Estimates for ideal, clean interfaces

hexagonal close-packed Os(101̄1) on a L12 ScRh₃(100) substrate | ML-predicted r2SCAN+rVV10 | interface separation energy: 5.64 J m-2
pyrochlore Bi₂Ru₂O₇(100) on a cubic YB₁₂(100) substrate | ML-predicted r2SCAN+rVV10 | interface separation energy: 2.94 J m-2
cubic Ca(110) on an orthorhombic LaRhO₃(110) substrate | ML-predicted r2SCAN+rVV10 (remark: this method failed a lab check: work of separation) | interface separation energy: 3.82 J m-2
B1 HoS(100) on a tetragonal LaCuOS(102) substrate | ML-predicted r2SCAN+rVV10 (remark: this method failed a lab check: work of separation) | interface separation energy: 1.49 J m-2
orthorhombic Ba₃P₄(100) on a cubic Li₂Te(110) substrate | ML-predicted r2SCAN+rVV10 | interface separation energy: 0.68 J m-2
cubic LaRh₂(100) on a bixbyite-type Pr₂O₃(100) substrate | ML-predicted r2SCAN+rVV10 (remark: this method failed a lab check: work of separation) | interface separation energy: 2 J m-2
tetragonal FePt(001) on a cubic TmAu(100) substrate | ML-predicted r2SCAN+rVV10 | interface separation energy: 3.84 J m-2
CrB-type TaB(010) on a hexagonal Nb₃Te₄(101̄0) substrate | ML-predicted r2SCAN+rVV10 | interface separation energy: 2.62 J m-2